According to ML-HSE06, Zr3TiFe4O12 (Pm) (remark: without LO-TO splitting) has a top optical phonon of 721 cm-1.

According to ML-r²SCAN+rVV10, a neutral Se vacancy defect (Vac_Se) in Cu2HgSe2SnTe2 (Fmm2) (Se-rich) has a defect formation energy of 1.6 eV.